Within ML-r2SCAN and r2SCAN+rVV10, CsGeBr3 (cesium germanium tribromide) (space group #221) is found to have a static k value of 40.1. the Pt host with S solute at T = 750 K was studied in ML-r2SCAN, where its segregation free energy at grain boundaries (ΔF_seg) equals -1.17 eV. Within ML-r2SCAN, Ga2 Mg1 Ni2 (space group #12) is found to have a bare plasma frequency ω_pl of 5.60 eV. the interface between Si0.9B0.1O1.95 and Ge was studied in ML-r2SCAN with hybrid band edges (remark: a learned potential made the glass; this method failed a lab check), where its conduction-band offset ΔE_c (Si0.9B0.1O1.95 relative to Ge) equals 4.47 eV.